Estimates, from a fitted model

For each compound: ML-estimated lattice constant c [Å]; ML-estimated energy of formation [eV/atom]; ML-estimated polycrystalline shear modulus [gigapascals]
ErTi6Cd6 (P6/mmm) 8.41 -0.15 44
Fe3AsO7 (R3m) 9.22 -1.61 53
ZrCo2Si2 (I4/mmm) 9.62 -0.76 110
ZrZnNi (P-62c) 4.338 -0.46 52
Ti0.94Mn0.06GaNi (P-62m) 3.866 -0.54 73
FePIr (P-62m) 3.406 -0.49 90
PbIr0.45Sn0.55O3 (P4mm) 7.93 -1.30 47
Mn3Ge3Co2 (P6_3/mcm) 4.465 -0.22 65
BaGe2Br8 (I-4) 12.44 -1.23 7.1
Sr0.8Cd0.2Fe2Sb2Ge0.015 (I4/mmm) 13.26 -0.35 29
Eu3V2N6 (I4/mmm) 11.97 -1.32 90
C3Li (P63/mcm) 5.81 0.03 43
In2As (P-62m) 6.89 -0.13 20
TmLaO4 (I4_1/amd) 10.95 -3.36 64
CaSnF6 (R-3) 15.21 -3.31 14
K7Hf6F31 (R-3) 9.17 -3.81 17
CeGaNi4 (P6/mmm) 4.602 -0.48 56
Al0.7TlIn0.3Se2 (I4/mcm) 7.05 -0.74 16
InTiMoO6 (P4_2nm) 7.02 -2.39 80
Mg0.92Sn0.08 (I4/mmm) 4.889 -0.07 20
MnTlAs3Se0.3S5.7 (P31c) 12.31 -0.38 13
Ti9Fe2Ge8Pd18 (P4/mbm) 4.794 -0.66 42
Na2GeW3O8 (P6_3mc) 9.05 -2.03 64
CeSi2Mn9 (P4/mbm) 5.06 -0.31 73